# Approximate values from a learned model for known or invented materials

| Crystal | Symmetry | Case | Method | Remark | Result |
|---|---|---|---|---|---|
| Mn₇O₂₀Sr₇ | No. 10 | vacancy on the O sublattice (V(O)) | ML-r2SCAN with HSE06 band edges | further charges may be stable | (1+/0) donor level above the valence band 1.23 eV |
| ruthenium (112̄0)/tin diselenide monolayer junction | - | - | ML-r2SCAN+rVV10 | - | work of separation without relaxation 6.39 J m⁻² |
| B in Al at 800 K | - | - | ML-r2SCAN | - | ΔG_seg (bulk → GB) -0.77 eV |
| MgV2O6 | Amm2 | - | ML-HSE06 | - | high-frequency dielectric constant 3.18 |
| crystalline CuPt on amorphous Al2O3 | - | - | ML-r2SCAN | a learned potential made the glass; this method failed a lab check | gate electrode EWF 5.27 eV |
| N₃Ti₂Zr | No. 20 | - | ML-r2SCAN | - | electron-phonon resistivity at 300 K 29.5 uOhm cm |
| H₁₆Se₂Sn₁₈ | No. 14 | - | ML-r2SCAN | - | bulk elastic modulus 13.2 GPa |
| (112̄0)-oriented BaCl₆Na₄ surface | No. 167 | - | ML-r2SCAN+rVV10 | - | γ_surf 0.31 J m⁻² |
| RhSbSe4 | P4 | - | ML-r2SCAN and r2SCAN+rVV10 | - | ε(0) 18.5 |
| ScB2 on InAlP2(001) | - | - | ML-r2SCAN | - | interface energy per unit area 0.60 J m⁻² |
| BeN₄Si₂Zn | No. 82 | - | ML-r2SCAN | without LO-TO splitting | maximum zone-center phonon frequency (no LO-TO splitting) 895 1/cm |
| (0001)-oriented Ge₃Mn₅ surface | No. 193 | - | ML-PBEsol | - | electron work function 4.01 eV |
| Al₄N₉Sb₃Ti₇ | No. 123 | - | ML-r2SCAN | - | predicted bandgap energy 0.00 eV |
| Ba₁₂O₅P₁₀Sr₈ | No. 10 | - | ML-r2SCAN+rVV10 | - | shear elastic modulus 25.8 GPa |
| (101̄4)-oriented AlCu₂Ga surface | No. 166 | - | ML-r2SCAN | - | γ_surf 1.02 J m⁻² |
| amorphous Y₃₇Si₂₈N₁₄H₂₁ (at.%, mass density 1.893 g cm⁻³) | - | - | ML-r2SCAN+rVV10 | a learned potential made the glass | Young modulus 77 GPa |